Surrogate-model predictions

We ran ML-estimated r²SCAN+rVV10 on the CuAu(101)/Y2SiO5(−111) interface (remark: this method failed a lab check: a work of adhesion's change between two substrates) and found that its ideal work of separation is 1.03 J m⁻².

We ran ML-estimated r²SCAN+rVV10 on PtS(101) [P4_2/mmc] with a Cu3VSe4(100) [P-43m] overlayer and found that its ideal work of separation is 0.68 J m⁻².